Si$_{0.3}$C$_{0.7}$ glass (ρ = 2.726 g/cm³); ML-r2SCAN+rVV10 (remark: a learned potential made the glass); Young modulus 267 GPa